Machine-learning estimates for materials that may not exist:

[an ML model of a dielectric-dependent hybrid with spin–orbit coupling] K0.5Na0.5TaO3/CaTiO3 on Ca0.5Pb0.5Zr0.5Ge0.5O3(001) (remark: this method failed a lab check): valence-band edge of K0.5Na0.5TaO3 above that of CaTiO3 = -0.21 eV
[an ML model of a dielectric-dependent hybrid with spin–orbit coupling] β-In0.5Al1.5O3/β-Ga1.25Al0.75O3, strained to β-Al1.5In0.25Ga0.25O3 (001) (remark: this method failed a lab check): valence-band edge of β-Al1.5In0.5O3 above that of β-Al0.75Ga1.25O3 = -0.12 eV
[an ML model of a dielectric-dependent hybrid with spin–orbit coupling] β-Al1.25In0.25Ga0.5O3/β-Al0.5In0.25Ga1.25O3, strained to β-Ga2O3 (010) (remark: this method failed a lab check): valence-band edge of β-Al1.25In0.25Ga0.5O3 above that of β-Al0.5In0.25Ga1.25O3 = -0.24 eV
[an ML model of a dielectric-dependent hybrid with spin–orbit coupling] β-Ga0.5Al1.5O3/β-Ga2O3, strained to β-Ga2O3 (001) (remark: this method failed a lab check): valence-band edge of β-Al1.5Ga0.5O3 above that of β-Ga2O3 = -0.26 eV
[an ML model of a dielectric-dependent hybrid with spin–orbit coupling] β-AlGaO3/β-Ga2O3, strained to β-Al1.5In0.25Ga0.25O3 (001) (remark: this method failed a lab check): valence-band edge of β-AlGaO3 above that of β-Ga2O3 = -0.11 eV
[an ML model of a dielectric-dependent hybrid with spin–orbit coupling] Sr0.5Ba0.5TiO3/KNbO3, strained to SrTiO3 (001) (remark: this method failed a lab check): valence-band edge of Ba0.5Sr0.5TiO3 above that of KNbO3 = 0.32 eV
[an ML model of a dielectric-dependent hybrid with spin–orbit coupling] BaTiO3/PbSnO3 on Ba0.5Pb0.5SnO3(001) (remark: this method failed a lab check): valence-band edge of BaTiO3 above that of PbSnO3 = -0.14 eV
[an ML model of a dielectric-dependent hybrid with spin–orbit coupling] PbGe0.5Zr0.5O3/Pb0.5Sr0.5SnO3, strained to KTa0.5Nb0.5O3 (001) (remark: this method failed a lab check): valence-band edge of PbZr0.5Ge0.5O3 above that of Sr0.5Pb0.5SnO3 = 0.23 eV
[an ML model of a dielectric-dependent hybrid with spin–orbit coupling] CaZrO3/LaAlO3, strained to SrTiO3 (001) (remark: this method failed a lab check): valence-band edge of CaZrO3 above that of LaAlO3 = -0.41 eV
[an ML model of a dielectric-dependent hybrid with spin–orbit coupling] Sr0.5Pb0.5Hf0.5Ge0.5O3/NaSbO3, strained to SrTiO3 (001) (remark: this method failed a lab check): valence-band edge of Sr0.5Pb0.5Hf0.5Ge0.5O3 above that of NaSbO3 = 1.64 eV
[an ML model of a dielectric-dependent hybrid with spin–orbit coupling] PbHfO3/PbTiO3, strained to Ba0.5Ca0.5HfO3 (001) (remark: this method failed a lab check): valence-band edge of PbHfO3 above that of PbTiO3 = -0.27 eV
[an ML model of a dielectric-dependent hybrid with spin–orbit coupling] PbTiO3/K0.5Ag0.5Nb0.75Sb0.25O3, strained to SrTiO3 (001) (remark: this method failed a lab check): valence-band edge of PbTiO3 above that of K0.5Ag0.5Nb0.75Sb0.25O3 = 0.93 eV
[an ML model of a dielectric-dependent hybrid with spin–orbit coupling] YScO3/BaTiO3, strained to BiAlO3 (001) (remark: this method failed a lab check): valence-band edge of YScO3 above that of BaTiO3 = -0.23 eV
[an ML model of a dielectric-dependent hybrid with spin–orbit coupling] K0.5Na0.5TaO3/LaGaO3 on KNbO3(001) (remark: this method failed a lab check): valence-band edge of K0.5Na0.5TaO3 above that of LaGaO3 = -0.07 eV
[an ML model of a dielectric-dependent hybrid with spin–orbit coupling] SrSnO3/Ba0.5Sr0.5Hf0.25Ti0.75O3 on LaScO3(001) (remark: this method failed a lab check): valence-band edge of SrSnO3 above that of Ba0.5Sr0.5Hf0.25Ti0.75O3 = -0.78 eV
[an ML model of a dielectric-dependent hybrid with spin–orbit coupling] β-In0.5Al1.5O3/β-AlGa0.75In0.25O3, strained to β-Al0.5Ga1.5O3 (001) (remark: this method failed a lab check): valence-band edge of β-Al1.5In0.5O3 above that of β-AlIn0.25Ga0.75O3 = -0.09 eV